Task: estimate the ML-RPBE result for the (111) surface of Ti2Rh6Ir in Fm-3m.
Answer: adsorption energy of O by RPBE -0.31 eV

Q: What does ML-r2SCAN give for the (001) surface plane of AuGe2Y2 in Cmmm?
A: The adsorption energy of N by r2SCAN is -0.83 eV.

Task: estimate the ML model of the study of adsorption in HSE06+D4 (starting from r2SCAN's structures) result for the (10-11) surface plane of Mn7Sb10Sc6Ta in R-3.
Answer: adsorption energy of COOH by HSE06+D4 -2.18 eV

Task: estimate the ML-RPBE result for the (001) surface plane of Bi20Cu12O24RbSe10Y2 in P4mm.
Answer: adsorption energy of O by RPBE 0.96 eV

Q: What does ML-r2SCAN give for the (101) surface plane of PdSc in I41/amd?
A: The adsorption energy of F by r2SCAN is -2.87 eV.

Q: What does ML-RPBE give for the (112) surface plane of GeRhRuV in I-4m2?
A: The adsorption energy of O by RPBE is -0.84 eV.

Q: What does an ML model of the study of adsorption in HSE06+D4 (starting from r2SCAN+rVV10's structures) give for the (321) surface plane of In2Te4Zn in I-42m?
A: The adsorption energy of O by HSE06+D4 is 1.79 eV.

Q: What does ML-r2SCAN give for the (010) surface plane of Be2Si3Ti3 in Cmcm?
A: The adsorption energy of CO by r2SCAN is -1.96 eV.

Task: estimate the ML-RPBE result for the (100) surface plane of PtW3 in Pm-3n.
Answer: adsorption energy of H by RPBE -0.64 eV

Q: What does ML-RPBE give for the (001) surface plane of Au5Pt4Se2Si in P21?
A: The adsorption energy of H by RPBE is -0.10 eV.

Q: What does an ML model of the study of adsorption in HSE06+D4 (starting from r2SCAN's structures) give for the (10-12) surface plane of NSnTi2 in P63/mmc?
A: The adsorption energy of H by HSE06+D4 is -1.01 eV.

Q: What does ML-RPBE give for the (10-11) surface plane of AgMg3Pd4 in R-3m?
A: The adsorption energy of OH by RPBE is -0.58 eV.

Task: estimate the ML-RPBE result for the (110) surface of HoCu4Co in F-43m.
Answer: adsorption energy of H by RPBE -0.59 eV

Task: estimate the ML-r2SCAN result for the (110) surface of Ba2MnGe in Fm-3m.
Answer: adsorption energy of NH3 by r2SCAN -0.65 eV

Q: What does an ML model of the study of adsorption in HSE06 (starting from r2SCAN's structures) give for the (301) surface plane of AlRh6Ti in I4/mcm?
A: The adsorption energy of S by HSE06 is -2.45 eV.

Q: What does ML-r2SCAN give for the (211) surface plane of Ag5B2CrMg2 in P4/mbm?
A: The adsorption energy of CO by r2SCAN is -1.38 eV.

Task: estimate the ML-RPBE result for the (001) surface plane of CaMoO6SrV in P21.
Answer: adsorption energy of O by RPBE -0.44 eV

Task: estimate the ML-RPBE result for the (111) surface plane of ErNiRu in Fm-3m.
Answer: adsorption energy of CO by RPBE -2.49 eV

Q: What does ML-r2SCAN give for the (110) surface plane of TiW3 in Fm-3m?
A: The adsorption energy of NH3 by r2SCAN is -1.17 eV.

Task: estimate the ML-r2SCAN result for the (101) surface plane of BaSbTe3 in P21/m.
Answer: adsorption energy of N by r2SCAN 1.67 eV

Task: estimate the ML-RPBE result for the (110) surface plane of Cu2YZn10 in Fmmm.
Answer: adsorption energy of H by RPBE -0.16 eV

Task: estimate the ML model of the study of adsorption in HSE06 (starting from r2SCAN's structures) result for the (001) surface plane of Co4Si2Sr in P4/nmm.
Answer: adsorption energy of OH by HSE06 -1.56 eV

Q: What does ML-RPBE give for the (011) surface plane of GePt in Pnma?
A: The adsorption energy of C by RPBE is 4.03 eV.

Q: What does an ML model of the study of adsorption in HSE06+D4 (starting from r2SCAN's structures) give for the (001) surface plane of DyOsSi in P4/nmm?
A: The adsorption energy of O by HSE06+D4 is -1.51 eV.